However they are worded, all statements below give machine-learned estimates of the named method's results, not calculations or measurements. Some random noise has been added.

We report the ML-estimated HSE binding energy (positive if they attract) (between neutral defects) for a Li–B defect pair (Li_Mg–B_Mg) in B1 magnesium oxide as about 5.8 eV.
Modelling interstitial tungsten bound to the As3V cluster in diamond cubic silicon with ML-estimated HSE, one finds that the trapping energy (energy released when the neutral cluster binds one more neutral interstitial) is 1.65 eV.
ML-estimated r²SCAN | the Rh(111)/BeAl2O4(100) boundary decorated with 5.2e14 chlorine atoms per square centimetre (remark: not checked against measurements) | relaxed work of separation (cost per unit area of detaching the film, with the impurity on the more favourable face) | 0.3 J m-2
The predicted pair binding energy for neutral pair from neutral constituents (energy released on pairing) for the Sc–Sb complex (Sc$_\text{La}$–Sb$_\text{La}$) in hexagonal La$_{2}$O$_{3}$ (P-3m1, trigonal), using ML-estimated HSE, is about 0.57 eV.
The ML-estimated r²SCAN prediction for the relaxed work of separation of Cu(111) bonded to VB(101) with 13.3 atoms of chlorine per square nanometre in between (remark: not checked against measurements) is 1.4 J m-2.
Result for boron at a site normally held by Ge at the Ge(111) face beneath a layer of CoSi2 (remark: an idealized interface), ML-estimated r²SCAN level, segregation energy per atom (most stable interface position minus a position inside the semiconductor): about 0.8 eV.
For the W(110)-on-N-terminated tungsten carbide-structured TaN(10-12) interface carrying hydrogen at 0.17 monolayer coverage (remark: this method has passed no lab check, and failed one on pairs that react), the ML-estimated r2SCAN+rVV10 relaxed interfacial work of separation is 3.6 J m-2.
With the ML-estimated r²SCAN functional, the bulk-to-interface segregation energy for a single manganese interstitial at the interface of Si(001) with an overlayer of NiSb (remark: an idealized interface) works out to -2.2 eV.
The ML-estimated HSE functional places the E_bind (positive if bound) for neutral pair from neutral constituents for Mo on Si's site next to interstitial Al in diamond cubic Si (Fd-3m) at 2.46 eV.
For reference, the ML-estimated HSE binding energy (positive if they attract) (between neutral defects) for the tungsten-indium pair (WGe–InGe) in Ge is 0.1 eV.
ML-estimated HSE | an interstitial Mo atom complexed with a monovacancy (Mo(i)–V(Si)) in diamond cubic silicon (No. 227) | Eb for neutral defects (positive = bound) | 2.9 eV
Evaluating the relaxed work of separation for In(101) on YAlO3(100) with 1.18 ML of hydrogen between them (remark: this method failed a lab check: a work of adhesion's change between two substrates) with ML-estimated r2SCAN+rVV10 gives about 0.4 J m-2.
The ML-estimated HSE value of the pair binding energy (energy cost of separating the pair) for neutral defects for an In_Si-H_i pair in 4H-SiC (P6_3mc, hexagonal) is 3.46 eV.
The ML-estimated HSE result for the association energy for neutral defects (positive means attraction) of a Fe_{In}-Bi_{P} pair in zinc-blende InP (F-43m) is about 0.3 eV.
Result for the Si–Ni complex (Si_O–Ni_i) in hexagonal lanthana (P-3m1, #164), ML-estimated HSE level, binding energy Eb for neutral defects (energy cost of separating the pair): 4.2 eV.
In the case of Ag on Si's site next to interstitial Fe in 3C-SiC (F-43m), the binding energy (positive if they attract) (between neutral defects) from ML-estimated HSE is 2.72 eV.
